Surrogate-model predictions

formula; symmetry; case; functional; remark; -2/-4 transition level relative to the CBM (downward) [eV]
hexagonal La2O3; P-3m1; As atom occupying a La site next to an O atom at an interstitial site; surrogate HSE06; shallow levels aren't counted; 1.2